Rough figures, taken from calculations and perturbed at random

With approximate HSE06, we obtain for an O atom at an interstitial site beside P replacing a Si atom in 4H-SiC in P63mc a transition level above valence band (+1/-1) of 2.75 eV.
With approximate HSE06, we obtain for Y on the Hf site in HfZrO4 in Pc (an ordered alloy) a (0/-1) level measured from the valence band maximum of 0.03 eV.
With approximate HSE06, we obtain for a vacancy on the nitrogen site beside a carbon atom occupying a nitrogen site in bulk hexagonal BN (remark: C_N–v_N(-1) has rearranged away from the named sites; at or just beyond a band edge in HSE06) a -1/-2 thermodynamic level (from VBM) of 5.36 eV.
With approximate HSE06, we obtain for the Ga monovacancy adjacent to the B_Ga substitutional defect in zinc-blende GaAs in F-43m (remark: B_Ga–v_Ga can rearrange into a lower defect) a transition level above valence band (-1/-2) of 0.23 eV.
Calculations on a missing calcium atom in fluorite CaF2 with approximate HSE06 (remark: the host may rearrange around v_Ca(0)) yield a thermodynamic 0/-1 level above the valence band of 2.19 eV.
With approximate HSE06, we obtain for a Mg atom occupying a Ga site next to Mn on the Ga site in wurtzite GaN in P63mc a position of the +1/0 level above the VBM of 0.54 eV.
With approximate HSE06, we obtain for a Ba_Hf substitution in monoclinic HfO2 in P21/c (remark: the host may rearrange around Ba_Hf(+1); a lower state of Ba_Hf(+1) may be missing; the host may rearrange around Ba_Hf(0)) a +1/0 charge-state transition energy above the VBM of 0.41 eV.
With approximate HSE06, we obtain for As on Si's site next to P on Si's site in silicon a ε(+1/0) referenced to the valence band edge of 0.78 eV.
With approximate HSE06, we obtain for a H interstitial beside La replacing a Zr atom in ZrSiO4 in I41/amd a (+2/0) level measured from the valence band maximum of 0.06 eV.
With approximate HSE06, we obtain for the first-neighbour pair formed by the Nb_Zr substitutional defect and Sr substituting for Zr in monoclinic ZrO2 (remark: the host may rearrange around Nb_Zr–Sr_Zr(+2); a lower state of Nb_Zr–Sr_Zr(+2) may be missing; the host may rearrange around Nb_Zr–Sr_Zr(+1)) a +2/+1 level, VBM-referenced of 0.82 eV.
With approximate HSE06, we obtain for the Mg_Al-Mg_Al complex in wurtzite AlN a 0/-1 ionization level above the VBM of 0.53 eV.
With approximate HSE06, we obtain for a single C atom replacing N and C on the Si sublattice side by side in β-Si3N4 a +1/0 level relative to the VBM of 1.3 eV.